amorphous Nb–Zr–Lu–O (19.7 at.% Nb, 6.5 at.% Zr, 4.6 at.% Lu and 69.2 at.% O) | ML-r²SCAN with HSE06's shift (remark: a learned potential made the glass; this method failed a lab check) | estimated Tauc gap: 4.3 eV
amorphous Si49Al31Zr20 oxynitride with 50% N | ML-r²SCAN with HSE06's shift (remark: a learned potential made the glass; this method failed a lab check) | estimated Tauc gap: 3.8 eV